Rough figures, taken from calculations and perturbed at random.

Density functional theory with approximate r2SCAN+rVV10 with HSE06 band edges puts the CBO (HfSe₂ − GaSe) for a HfSe₂/GaSe van der Waals heterostructure at about -1.25 eV.
[approximate HSE06 hybrid DFT] The metastable trap depth Ec − Et (+/0) for the Ga-vacancy pair (GaGe–VO) in rutile GeO₂ (P4₂/mnm) is 0.96 eV.
The approximate r2SCAN meta-GGA data give the energy on the substitutional site in the interior of Si relative to the main interface site for selenium occupying germanium or silicon sites at the interface of silicon grown on (001)-oriented Si₀.₇₅Ge₀.₂₅ (1.66×10¹⁴ per cm²) (remark: the alloy is an ordered stand-in) as 0.05 eV.
Q: What is the approximate HSE06 hybrid DFT ΔE_seg (bulk Ge → interface) for H as an interstitial at the interface of Ge on Si(001) (1.69×10¹⁴ per cm²)? A: -0.22 eV.
According to approximate r2SCAN meta-GGA, the migration energy (Em) for three-dimensional transport for migration of the Ge interstitial in garnet Y₃Al₅O₁₂ (charge state +4) (remark: r2SCAN's barrier changed by -0.59 eV from the smaller supercell to the larger, so it may not be converged in the cell's size; In r2SCAN a form with the displaced host atom further from the guest, or the host further rearranged, lies up to 0.6 eV below the lowest compact form) equals about 1.2 eV.
Estimated Eb (isolated defects minus complex) for neutral pair from neutral constituents for the Hf-Li pair (Hf(Si)–Liᵢ) in quartz (SiO₂) (P3₂21) (approximate HSE06 hybrid DFT): about 0.95 eV.
The n-type Schottky barrier height obtained with approximate r2SCAN+rVV10 with HSE06 band edges for Pm-3m ScPt(110) on Fm-3m SrO(100) (remark: this method failed a lab check: a barrier's change between two metals on one substrate) is 0.82 eV.
For a Σ17(223) grain boundary in Cu with Si in hole 1 and Si in hole 2 and its roomy atom taken out, the approximate r2SCAN (Ansatz, relaxing) mean segregation energy ΔE_seg per point defect is about -0.1 eV.
If approximate r2SCAN+rVV10 with HSE06 band edges is used for a MoₓW₁₋ₓTe₂ (x = 0.25)/PtSe₂ van der Waals heterostructure, the resulting CBO (Mo₀.₂₅W₀.₇₅Te₂ − PtSe₂) is about 0.23 eV.
Approximate r2SCAN meta-GGA puts the energy to transfer the dopant from the GaAs interior to the interface for O_i at the GaAs/Ge(001) heterointerface (1.55×10¹⁴ per cm²) (remark: a nearly equal site gives another shift) at -0.53 eV.
For the S-S pair (SO–SO) in ZnO, the approximate PBE0 Eb (isolated defects minus complex) for (S(O)-S(O)) (q = 0) from S(O) (q = 0) + S(O) (q = 0) is about -0.3 eV.
The approximate r2SCAN with HSE06 band edges number for the p-type Schottky barrier height of Ti2Pd on AlGaN2(10-10) (remark: this method failed its lab check) is 2.61 eV.
